Estimates, from a fitted model

For each compound: ML-estimated E_g [eV]; ML-estimated linear thermal expansion coefficient [10⁻⁶/K]; ML-estimated volume per atom [Å³/atom]; ML-estimated Young modulus [gigapascals]; ML-estimated formation energy [eV/atom]
Mg0.8Cd0.2Sn6Te10 (magnesium cadmium tin telluride) | 0.53 17.3 32 39.8 -0.32
GaCoO3 | 2.10 8.4 9.3 268 -1.77
CoGa0.81Bi0.19O2 (cobalt gallium bismuth oxide) | 2.13 8.9 11.3 160 -1.60
BeO0.06Se0.94 | 3.80 7.9 16.5 132 -1.00
Cs2Bi8O13 | 2.70 17.4 19.3 51 -1.34
Sr2CdMoO6 (strontium cadmium molybdenum oxide) | 2.71 10.6 13.6 129 -2.49
C2/m Y4N2O3 | 2.98 8.5 15.0 181 -3.02
Cs1.12Rb0.88ZnSe2 (cesium rubidium zinc selenide) | 3.35 27.6 34 24.8 -1.26
PrAl3S6 (praseodymium aluminum sulfide) | 2.89 11.7 21 74 -1.64
K3Cr2As3S12 | 1.43 22.7 25 28.6 -0.69
KYbO2 (potassium ytterbium oxide) | 4.47 13.6 15.3 128 -3.01
Rb4Ge3Fe0.6B5.4O17 | 3.33 12.8 13.3 89 -2.34
WS1.6N0.4 | 1.62 7.1 17.3 106 -0.71
C2/m TaP0.07As0.93O | 0.60 7.1 15.5 181 -1.61
Co0.37Al2.63O4 (cobalt aluminum oxide) | 4.70 7.1 9.2 313 -3.25
Rb2IrCl5.97Br0.03 | 1.67 36.0 27 17.6 -1.43
B0.7Ga0.3As0.559Sb0.441 | 1.25 5.4 18.0 174 -0.01
LiAl0.05In0.95Te2 (lithium aluminum indium telluride) (I-42d) | 1.86 10.0 32 29.3 -0.70
CrCo(GeN2)2 | 1.76 6.8 10.8 261 -0.30
CMgO2 | 5.28 12.1 10.6 121 -2.07
Mo0.04W0.96S2 (molybdenum tungsten sulfide) | 2.07 7.0 17.7 103 -0.90
Sr2Ca2B4O10 | 6.26 11.2 12.2 99 -3.13
CdSe0.15Te0.85 | 1.41 4.9 32 39.4 -0.54
Na0.084Mn0.916O (sodium manganese oxide) | 3.63 12.9 11.3 134 -2.01
Sr0.45Mn0.55O (strontium manganese oxide) | 2.71 12.7 13.6 145 -2.53
KF3 (potassium fluoride) (Pnma) | 3.75 39.3 15.7 21.5 -1.52
Rb2SrSnS4 (rubidium strontium tin sulfide) | 3.18 24.0 29 30.2 -1.44
Pd3As2S8 | 1.85 14.7 22 28.7 -0.27
K2Li6CoTe3S11 | 1.75 24.0 22 35.4 -0.86
LaCdPO | 1.97 11.7 19.9 110 -1.99
RbH3S2O6 | 6.59 35.2 13.5 21.4 -1.33
Ca1.6Ba0.4NiN2 (calcium barium nickel nitride) (I4/mmm) | 1.07 16.2 17.0 103 -0.78